# ML estimates for real and hypothetical materials (not simulated directly)

With ML-DFT-r2SCAN, we obtain for a Zr3Os/HfO2 gate stack, with 4.5 interfacial O atoms per nm² (remark: a learned potential made the glass) an unrelaxed work of separation of 3.67 J m⁻².
Calculations on a Re3Ti/ZrO2 gate stack, with 2 interfacial O atoms per nm² with ML-DFT-r2SCAN (remark: a learned potential made the glass) yield an unrelaxed work of separation of 3.69 J m⁻².